Machine-learning estimates, not calculations

We ran ML-estimated DFT (r2SCAN) on diffusion of carbon-site titanium via carbon vacancies in carbon (C) [Fd-3m] (diamond-cubic, q = -1) and found that its migration barrier is 7.84 eV. When an iron–oxygen defect pair (Fe(Al)–O(i)) in alpha-alumina [R-3c] is calculated with estimated hybrid DFT (HSE06) (remark: shallow levels aren't counted), the (2−/3−) triple acceptor level above the valence band is 5.27 eV. We ran estimated DFT (r2SCAN) on W migration by the interstitial mechanism in SiC [F-43m] (3C, charge +4) and found that its migration barrier is 2.47 eV. We ran estimated hybrid DFT (HSE06) on a phosphorus–nickel defect pair (P(Si)–Ni(i)) in silicon (Si) and found that its binding energy E_b for neutral pair from neutral constituents (energy released on pairing) is -0.07 eV. We ran ML-predicted hybrid DFT (HSE06) on Cu on Hf's site next to a vacancy of Hf in HfO2 [Pca21] (remark: shallow levels aren't counted) and found that its (2−/3−) triple acceptor level above the valence band is 2.03 eV. We ran estimated hybrid DFT (HSE06) on C on Ga's site next to Cl on N's site in wurtzite GaN [P63mc] and found that its binding energy E_b for neutral pair from neutral constituents (energy released on pairing) is 2.25 eV. When interstitial iron (Fe(i)) diffusion in indium oxide (In2O3) [Ia-3] (bixbyite, q = +1) is calculated with ML-DFT (r2SCAN), the migration barrier is 0.59 eV. When W on Ge's site next to interstitial Mn in diamond-cubic Ge [Fd-3m] is calculated with surrogate hybrid DFT (HSE06), the binding energy E_b for W(Ge)⁰ + Mn(i)¹⁺ ⇌ (W(Ge)-Mn(i))¹⁺ (energy released on pairing) is 0.87 eV.